Throughout this document, values are a machine-learned model's estimates of what the named functional would produce, not calculations or measurements. Some random noise has been added.

With exchange and correlation described by ML-predicted HSE06, the interstitial detachment energy (cost of moving the added interstitial far from the cluster, all species neutral) for interstitial Ru bound to a vacancy with two Zn on neighbouring lattice sites in Ge is 2.5 eV.
For the relaxed work of separation (impurity left on the energetically preferred surface) for the Au(001)-on-rutile-type IrO2(100) interface carrying an amount of Al equivalent to 1.10 ML (remark: not checked against measurements), the ML-predicted r2SCAN value is about 1.56 J/m².
For the relaxed work of adhesion of NiGe(011) (MnP structure) coated with Bi(0001), with 7.0e14 atoms/cm² of S at the boundary (remark: not checked against measurements), ML-predicted r2SCAN yields about 0.29 J/m².
Checked the ML-predicted r2SCAN+rVV10 impurity-modified work of separation for FeB-type TiB(101) coated with Ta(110), with 11.5 Cl atoms per square nanometre at the boundary (remark: this method has passed no lab check, and failed one on pairs that react) and got 1.37 J/m2.
In the ML-predicted HSE06 description of the nearest-neighbour configuration of W at an interstitial site and interstitial W in BeO (P63mc), the complex binding energy (sum of the two neutral formation energies minus that of the neutral pair) is 1.0 eV.
The ML-predicted r2SCAN film-substrate work of separation (including relaxation, with the impurity remaining on the surface where it is more stable) for the Mo(110)/A-type sesquioxide-type La2O3(0001) junction incorporating 1.1e15 atoms/cm² of Al (remark: not checked against measurements) is 1.4 J/m2.
For reference, the ML-predicted HSE06 pairing energy (isolated neutral defects minus neutral pair, positive if bound) for substitutional As on the Mo site immediately neighbouring one C atom in place of a host Se atom in monolayer MoSe2 is 1.29 eV.
